## AgTiVO$_{5}$ in P2$_{1}$/c, No. 14, (011) slab
ML-DFT-r2SCAN results
ionization energy: 6.81 eV